Surrogate-model predictions

P21 HfZrO4(10-2) [ferroelectric hafnia (210)] on Pnma Ca2SiO4(010) by ML-estimated r2SCAN+rVV10 => ideal work of separation 2.5 J m-2
Al-terminated Ta2AlC(0001) (211 MAX structure) covered by Rh(001) by ML-estimated r2SCAN+rVV10 (remark: this method has passed no lab check, and failed one on pairs that react) => ideal work of separation 5.7 J m-2
Fm-3m Pt(111)/P6_3/mmc SrCuAs(11-20) stack by ML-estimated r2SCAN+rVV10 (remark: this method failed a lab check: work of separation) => ideal work of separation 2.7 J m-2
KMgF3(110) (cubic perovskite structure) covered by Al(111) by ML-estimated r2SCAN+rVV10 (remark: this method failed a lab check: a work of adhesion's change between two substrates) => ideal work of separation 0.5 J m-2
P-31m Ta2N(10-10) on P-31m PbSb2O6(10-11) by ML-estimated r2SCAN+rVV10 (remark: this method failed a lab check: work of separation) => ideal work of separation 3.4 J m-2
Pnnm PtGe2(110)/P6_3/mmc Tl(10-10) stack by ML-estimated r2SCAN+rVV10 => ideal work of separation 1 J m-2
P63mc CuI(11-20) on Fm-3m KI(100) by ML-estimated r2SCAN+rVV10 => ideal work of separation 0.2 J m-2
P6_3/mmc Nb2GaC(0001)/I4_1/amd Sn(101) stack by ML-estimated r2SCAN+rVV10 => ideal work of separation 3.3 J m-2
TaSi2(10−11) (C40 structure) covered by Pt3Sn(111) by ML-estimated r2SCAN+rVV10 (remark: this method has passed no lab check, and failed one on pairs that react) => ideal work of separation 3.5 J m-2
Fm-3m Au(111)/Fd-3m LaRh2(110) stack by ML-estimated r2SCAN+rVV10 => ideal work of separation 3 J m-2
P6_422 TaSi2(10-10)/P6_3/mmc La(0001) stack by ML-estimated r2SCAN+rVV10 => ideal work of separation 3 J m-2
Pm-3n Mo3Si(100)/C2/m TaTe2(20-1) stack by ML-estimated r2SCAN+rVV10 => ideal work of separation 1.7 J m-2